Surrogate-model predictions

Task: estimate the ML-r2SCAN+rVV10 result for Sc-ended ScB$_{2}$(0001) (aluminium diboride structure) covered by Zr(0001) (remark: this method has passed no lab check, and failed one on pairs that react).
Answer: ideal work of separation (W$_{sep}$) 3.08 J/m2

Task: estimate the ML-r2SCAN+rVV10 result for C(0001) (P6$_{3}$/mmc)/SrGa$_{4}$O$_{7}$(110) (C2/c) (remark: this method failed a lab check: work of separation).
Answer: separation work 0.31 J/m2

Task: estimate the ML-r2SCAN+rVV10 result for Sn(100) on Sr-ended SrHfO3(101) (orthorhombic perovskite structure) (remark: this method failed a lab check: a work of adhesion's change between two substrates).
Answer: ideal work of separation (W$_{sep}$) 0.78 J/m2

Q: What does ML-r2SCAN+rVV10 give for Sr$_{3}$Sn$_{2}$O$_{7}$(100) (Cmcm)/Sr$_{2}$Ta$_{2}$O$_{7}$(010) (Cmcm)?
A: The separation work is 0.77 J/m2.

Task: estimate the ML-r2SCAN+rVV10 result for Fm-3m Cu(110) on Pm-3m BaNbO3(110).
Answer: separation work 1.26 J/m2

Task: estimate the ML-r2SCAN+rVV10 result for Fe(110) (Im$\bar{3}$m)/Er$_{2}$O$_{2}$Se(0001) (P$\bar{3}$m1) (remark: this method failed a lab check: work of separation).
Answer: separation work 1.76 J/m2

Task: estimate the ML-r2SCAN+rVV10 result for MoO$_{2}$(101) (P4$_{2}$/mnm)/CaF$_{2}$(111) (Fm$\bar{3}$m) (remark: this method failed a lab check: work of separation).
Answer: separation work 1.09 J/m2

Task: estimate the ML-r2SCAN+rVV10 result for YB$_{6}$(110) (Pm$\bar{3}$m)/Bi$_{2}$Ru$_{2}$O$_{7}$(110) (Fd$\bar{3}$m).
Answer: separation work 2.65 J/m2

Task: estimate the ML-r2SCAN+rVV10 result for TaN-ended Ta$_{2}$N(11$\bar{2}$1) (ε-Fe2N structure) covered by CuZn(110) (remark: this method has passed no lab check, and failed one on pairs that react).
Answer: ideal work of separation (W$_{sep}$) 3.1 J/m2

Task: estimate the ML-r2SCAN+rVV10 result for RuGa$_{2}$(010) (Fddd)/BeO(11$\bar{2}$0) (P6$_{3}$mc).
Answer: separation work 0.5 J/m2

Task: estimate the ML-r2SCAN+rVV10 result for Ta$_{2}$AlC(0001) (P6$_{3}$/mmc)/InTaO$_{4}$(110) (P2/c) (remark: this method failed a lab check: work of separation).
Answer: separation work 2.57 J/m2

Q: What does ML-r2SCAN+rVV10 give for P4mm PbTiO3(100) on I-42m Cu2CdSnTe4(001)?
A: The separation work is 0.56 J/m2.